Rough figures, taken from calculations and perturbed at random

| Formula | Symmetry | Case | Theory | Remark | Result |
|---|---|---|---|---|---|
| monoclinic ZrO₂ | P2₁/c | Cl_O-V_Zr complex | approximate hybrid DFT (HSE06) | Cl_O–v_Zr can rearrange into a lower defect; v_Zr can rearrange into a lower defect | binding energy (positive if they attract) (Fermi level at mid-gap) 3.05 eV |
| zinc-blende SiGe | - | P_Ge-Sn_Ge complex, alloy in an ordered configuration | approximate hybrid DFT (HSE06) | P_Ge–Sn_Ge(+1) can rearrange into a lower defect; Sn_Ge(0) can rearrange into a lower defect | binding energy (positive if they attract) (P_Ge(+1) + Sn_Ge(0) → P_Ge–Sn_Ge(+1)) 0.03 eV |
| zinc-blende GaAs | F-43m | Se on As's site next to Sn on Ga's site | approximate hybrid DFT (HSE06) | - | binding energy (positive if they attract) (Se_As(+1) + Sn_Ga(+1) + 2 e⁻ → Se_As–Sn_Ga(0)) 0.09 eV |
| zircon-type HfSiO₄ | - | V_O-Hᵢ complex | approximate hybrid DFT (HSE06) | - | binding energy (positive if they attract) (between neutral defects) 2.39 eV |
| monoclinic HfO2 | P21/c | N on O's site next to interstitial F | approximate hybrid DFT (HSE06) | N_O–F_i(+4) can rearrange into a lower defect; the host may rearrange around N_O–F_i(+4); N_O–F_i can rearrange into a lower defect; the host may rearrange around F_i(0); F_i can rearrange into a lower defect | binding energy (positive if they attract) (N_O(+4) + F_i(0) → N_O–F_i(+4)) 2.11 eV |
| hexagonal GaN | - | B_Ga-Mg_Ga complex | approximate hybrid DFT (HSE06) | - | binding energy (positive if they attract) (between neutral defects) 0.55 eV |
| α-Al2O3 | R-3c | Mg on Al's site next to interstitial H | approximate hybrid DFT (HSE06) | - | binding energy (positive if they attract) (Mg_Al(-1) + H_i(-1) → Mg_Al–H_i(-2)) -0.24 eV |
| beta-Si₃N₄ | - | C_Si-V_Si complex | approximate hybrid DFT (HSE06) | C_Si–v_Si(+1) can rearrange into a lower defect; the host may rearrange around C_Si–v_Si(+1); C_Si–v_Si can rearrange into a lower defect; v_Si can rearrange into a lower defect | binding energy (positive if they attract) (C_Si(+1) + v_Si(0) → C_Si–v_Si(+1)) 2.86 eV |
| wurtzite ZnO | P63mc | Si on Zn's site next to a vacancy of Zn | approximate hybrid DFT (HSE06) | - | binding energy (positive if they attract) (Si_Zn(+2) + v_Zn(0) → Si_Zn–v_Zn(+2)) 0.6 eV |
| 4H-SiC | P63mc | Ti on Si's site next to interstitial O | approximate hybrid DFT (HSE06) | - | binding energy (positive if they attract) (Ti_Si(0) + O_i(0) → Ti_Si–O_i(0)) 0.82 eV |
| diamond cubic Si | Fd3̄m | B_Si-Feᵢ complex | approximate hybrid DFT (HSE06) | - | binding energy (positive if they attract) (B_Si(-1) + Fe_i(+1) → B_Si–Fe_i(0)) 0.66 eV |
| alpha-quartz SiO₂ | - | B_Si-Mg_Si complex | approximate hybrid DFT (HSE06) | the host may rearrange around Mg_Si(0) | binding energy (positive if they attract) (B_Si(0) + Mg_Si(0) → B_Si–Mg_Si(0)) 2.61 eV |
| InGaZnO4 | P2/m | interstitial F next to interstitial H, an ordered alloy | approximate hybrid DFT (HSE06) | F_i can rearrange into a lower defect | binding energy (positive if they attract) (between neutral defects) 2.62 eV |
| zinc-blende InP | - | Be_In-V_In complex | approximate hybrid DFT (HSE06) | Be_In–v_In(0) can rearrange into a lower defect; the host may rearrange around Be_In–v_In(0); Be_In–v_In can rearrange into a lower defect; v_In(0) can rearrange into a lower defect; the host may rearrange around v_In(0); v_In can rearrange into a lower defect | binding energy (positive if they attract) (Be_In(-1) + v_In(0) + h⁺ → Be_In–v_In(0)) 1.72 eV |
| wurtzite BeO | P63mc | B on Be's site next to F on O's site | approximate hybrid DFT (HSE06) | B_Be–F_O can rearrange into a lower defect | binding energy (positive if they attract) (B_Be(-1) + F_O(0) → B_Be–F_O(-1)) 2.5 eV |
| 2H-MoS2 | P63/mmc | N on S's site next to O on S's site | approximate hybrid DFT (HSE06) | N_S–O_S(0) has its parts in two layers | binding energy (positive if they attract) (N_S(0) + O_S(0) → N_S–O_S(0)) -0.19 eV |
| h-BN | P6₃/mmc | Be_B-Hᵢ complex | approximate hybrid DFT (HSE06) | - | binding energy (positive if they attract) (Fermi level at the conduction band's bottom) -0.11 eV |
| 2H-WS2 | P63/mmc | N on S's site next to O on S's site | approximate hybrid DFT (HSE06) | N_S–O_S(0) has its parts in two layers | binding energy (positive if they attract) (N_S(0) + O_S(0) → N_S–O_S(0)) 0.13 eV |
| Ge-I | - | P_Ge-Si_Ge complex | approximate hybrid DFT (HSE06) | - | binding energy (positive if they attract) (between neutral defects) 0.23 eV |
| antiferrodistortive SrTiO₃ | - | Na_Sr-Nb_Ti complex | approximate hybrid DFT (HSE06) | sensitive to the host's soft mode; the perfect host can distort, which the reference lacks | binding energy (positive if they attract) (Fermi level at the conduction band's bottom) -0.23 eV |
| wurtzite AlN | - | B_Al-O_N complex | approximate hybrid DFT (HSE06) | - | binding energy (positive if they attract) (B_Al(0) + O_N(-1) → B_Al–O_N(-1)) 1.11 eV |
| bixbyite In2O3 | Ia-3 | Zn on In's site next to a vacancy of In | approximate hybrid DFT (HSE06) | Zn_In–v_In(-4) may not be converged | binding energy (positive if they attract) (Zn_In(-1) + v_In(-3) → Zn_In–v_In(-4)) -1.41 eV |
| cubic Sc₂O₃ | - | F_O-Hᵢ complex | approximate hybrid DFT (HSE06) | - | binding energy (positive if they attract) (Fermi level at mid-gap) -0.07 eV |
| C | Fd3̄m | As_C-As_C complex | approximate hybrid DFT (HSE06) | As_C–As_C(0) has rearranged away from the named sites; the host may rearrange around As_C–As_C(0); As_C–As_C(0) may not be converged | binding energy (positive if they attract) (between neutral defects) 0.98 eV |